ML-DFT-r2SCAN predicts that amorphous SiO2/HfO2 with an oxide layer of 50% Li and 50% Ge (remark: a learned potential made the glass; this method failed a lab check; the HfO2 is largely crystalline) has a threshold shift of -0.537 V. ML-DFT-r2SCAN predicts that an amorphous SiO2/HfO2 gate stack with 75% Yb–25% Sc oxide dipole layer (remark: a learned potential made the glass; this method failed a lab check; the HfO2 is largely crystalline) has a threshold shift of -0.225 V. ML-DFT-r2SCAN predicts that an amorphous SiO2/HfO2 gate stack with 10.9×10¹⁴ cations/cm² in its 50% Lu–50% Zr oxide dipole layer (remark: a learned potential made the glass; this method failed a lab check; the HfO2 is largely crystalline) has a threshold shift of -0.143 V. ML-DFT-r2SCAN predicts that an amorphous SiO2/HfO2 gate stack with 75% Al–25% Nd oxide dipole layer (remark: a learned potential made the glass; this method failed a lab check; the HfO2 is largely crystalline) has a threshold shift of -0.125 V.